formula & theory & remark & reversible work per unit area to separate the interface into two free surfaces [J/m2] \\
\hline
Tl(0001) on Ti-ended Ti2SnC(0001) (211 MAX structure) & ML-r²SCAN+rVV10 & this method failed a lab check & 2.46 \\